Values estimated by a neural network (not first-principles results)

When amorphous As23Ge10Te67 is calculated with ML-r2SCAN+D3 (remark: a learned potential made the glass), the predicted bandgap energy with band tails omitted is 1.0 eV.
When SrTiO3/Ba0.5Ca0.5Sn0.75Ti0.25O3 on PbSnO3(001) is calculated with an ML model of a dielectric-dependent hybrid+SOC (remark: this method failed a lab check), the valence band offset of SrTiO3 with respect to Ba0.5Ca0.5Sn0.75Ti0.25O3 is 0.8 eV.
We ran ML-HSE06+SOC on the GaAsSb (Sb fraction 0.5)/In0.4375Al0.4375Ga0.125As heterojunction, strained to InP (001) (remark: this method failed a lab check) and found that its valence band offset of GaAs0.5Sb0.5 with respect to In0.4375Al0.4375Ga0.125As is 0.6 eV.
We ran ML-r2SCAN+rVV10 with HSE06 band edges on orthorhombic AlInN2 (100) [wurtzite (11-20)] on tetragonal CsAgO (100) and found that its valence band offset of AlInN2 with respect to CsAgO is 0.3 eV.
When a crystalline MoTiC2 gate electrode on a-Al2O3 is calculated with ML-r²SCAN (remark: a learned potential made the glass), the unrelaxed W_sep is 0.9 J/m².
We ran ML-r2SCAN with HSE06 band edges on a P-on-Sr antisite defect (PSr) in Sr4Ca3Mg8P10 (strontium calcium magnesium phosphide) (P-3m1) (remark: further charges may be stable) and found that its acceptor ionization energy (0/-) is 1.0 eV.
When FrK2F3 (francium potassium fluoride) (P-3m1) is calculated with ML-r²SCAN (remark: without LO-TO splitting), the top zone-centre optical mode is 279 cm^-1.
We ran ML-r²SCAN on Ba2Mn(SO4)2(TeO3)2(010) (P-1) and found that its surface energy per unit area is 0.3 J/m².
When bilayer Cu2Se5 is calculated with ML-r2SCAN+rVV10 (remark: this method failed a lab check), the W_sep is 0.41 J/m².
When amorphous Si86Zr14 oxynitride with 20% N is calculated with ML-r2SCAN+rVV10 (remark: a learned potential made the glass), the formation energy per atom is -2.6 eV atom⁻¹.
We ran ML-HSE on Sr3CaPdO6 (strontium calcium palladium oxide) (R-3c) and found that its high-frequency dielectric constant ε∞ is 4.2.
When Ag2MnTeO6 (R3) is calculated with ML-r2SCAN+U and HSE06, the high-frequency dielectric constant ε∞ is 5.1.